Estimates, from a fitted model

Columns: ML-estimated enthalpy of formation ΔH_f [eV per atom]; ML-estimated bulk modulus [gigapascals]; ML-estimated isotropic shear modulus [GPa]; ML-estimated thermal conductivity [W/(m K)]; ML-estimated volume per atom [Å³]
CdNi₃Pr₃ -0.31 60 18.8 10.8 21.9
As₂H₁₅K₂Y -0.16 13.8 9.7 1.83 13.31
LiBrO3 -0.74 30.4 19.4 1.43 13.27
Cr₅Lu 0.05 120 65 18.3 14.60
C₃CaMn₃SnTi -0.37 122 70 7.6 13.09
Al₄S₄Si -0.99 50 29.5 3.13 20.9
Hg₃N₂ (mercury(II) nitride) 0.44 59 19.0 3.06 18.41
La₀.₉Tb₀.₁N₀.₉₄ -1.59 120 62 2.60 18.30
BaCdNb2O10W -2.65 108 48.5 1.34 13.29
MnO₁₃S₆ -1.31 19.7 10.6 2.37 15.53
CsYO2 -2.98 85 46.6 2.41 18.43
Ga₂HgO₄ -1.72 160 47.5 4.25 11.86
O₂P -2.17 25.5 18.0 5.0 13.53
KSe (dipotassium diselenide) -1.10 18.3 8.7 1.10 35.3
Cu2Re3Se6 [C2/c] -0.36 56 26.6 1.59 20.0
Si₃Yb₅ -0.71 58 33.5 1.83 24.2
Ca₃F₂Ge -2.42 52 34.8 2.34 20.7
O₄SSr₂ -2.71 63 30.9 2.02 15.19
Ca₃Cl₉I -2.00 18.2 7.9 0.92 28.6
FeH8SeO8 -1.09 36.1 15.4 1.61 9.45
Cu3AuSe2 -0.16 75 18.4 0.65 17.57
CuNaS [#70] -0.81 45.8 24.8 1.58 17.58
Sr3InN3 -0.70 70 36.6 2.66 20.1
ZrBr₄ (zirconium tetrabromide) -1.58 10.6 6.2 0.93 33.3